Estimates from a network trained on simulations (not calculations)

Task: estimate the ML-r2SCAN+rVV10 with HSE06 band edges result for a Ba interstitial in barium monosulfide (space group Fm$\bar{3}$m) (remark: further charges may be stable).
Answer: charge-state transition level (+1/0) referenced to the VBM 3.02 eV

Q: What does ML-r2SCAN with HSE06 band edges give for a Sn vacancy defect in Ba$_6$Sn$_3$As$_4$P$_8$ (space group C2/m) (remark: further charges may be stable)?
A: The charge-state transition level (+1/0) referenced to the VBM is 0.37 eV.

Task: estimate the ML-DFT-HSE06 result for C on N's site in Mg3CrN4 (space group Pmn21) (remark: further charges may be stable).
Answer: charge-state transition level (+1/0) referenced to the VBM 0.74 eV

Q: What does ML-DFT-HSE06 give for As on Si's site in SiS2 (space group Amm2) (remark: further charges may be stable)?
A: The charge-state transition level (+1/0) referenced to the VBM is 1.63 eV.

Q: What does ML-DFT-HSE06 give for interstitial Li in Pd(NO3)2 (space group P21/c) (remark: further charges may be stable)?
A: The charge-state transition level (+1/0) referenced to the VBM is 1.87 eV.

Task: estimate the ML-DD-RSH-CAM result for interstitial S in SnS2 (space group P42/mnm) (remark: further charges may be stable).
Answer: charge-state transition level (+1/0) referenced to the VBM 0.92 eV

Task: estimate the ML-r2SCAN with HSE06 band edges result for a Te vacancy defect in IrSbTe (space group P2$_1$3) (remark: further charges may be stable).
Answer: charge-state transition level (+1/0) referenced to the VBM 0.52 eV

Task: estimate the ML-DFT-HSE06 result for a Ho-on-Zn substitution in zinc monosulfide (space group R3m) (remark: further charges may be stable; 4f levels left out).
Answer: charge-state transition level (+1/0) referenced to the VBM 3.40 eV